Machine-learning estimates, not calculations

beta-Si3N4 (P63/m), Li on Si's site next to interstitial Li / estimated HSE / E$_{b}$ for neutral defects (positive = bound): 5.88 eV
HfZrO4 (Pc), Be on Zr's site next to Si on Hf's site, an ordered alloy / ML-predicted HSE / E$_{b}$ for (Be$_{Zr}$–Si$_{Hf}$)$^{1+}$ from Be$_{Zr}^{0}$ + Si$_{Hf}^{1+}$ (positive = bound): 1.22 eV
4H-carborundum, Cr–P defect pair (Cr$_{C}$–P$_{C}$) / ML-estimated HSE / E$_{b}$ for (Cr$_{C}$–P$_{C}$)$^{2+}$ from Cr$_{C}^{1+}$ + P$_{C}^{1+}$ (positive = bound): -0.28 eV
gallium mononitride (GaN), B–O defect pair (B$_{Ga}$–O$_{i}$) / ML-predicted HSE / E$_{b}$ for (B$_{Ga}$–O$_{i}$)$^{1+}$ from B$_{Ga}^{0}$ + O$_{i}^{1+}$ (positive = bound): 1.16 eV
tetragonal germanium(IV) oxide, B–Ga defect pair (B$_{Ge}$–Ga$_{Ge}$) / estimated HSE / E$_{b}$ for neutral defects (positive = bound): 0.92 eV
2H-MoS2 (P63/mmc), Al on Mo's site next to O on S's site / ML-predicted HSE / E$_{b}$ for E$_{F}$ at midgap (positive = bound): 0.35 eV
alpha-quartz silicon(IV) oxide (P3$_{2}$21, No. 154), Ag–Zr defect pair (Ag$_{Si}$–Zr$_{Si}$) / estimated HSE / E$_{b}$ for neutral defects (positive = bound): 0.75 eV
c-diindium trioxide, Ca–vacancy defect pair (Ca$_{In}$–V$_{In}$) / ML-HSE / E$_{b}$ for (Ca$_{In}$–V$_{In}$)$^{1+}$ from Ca$_{In}^{0}$ + V$_{In}^{1+}$ (positive = bound): 1.57 eV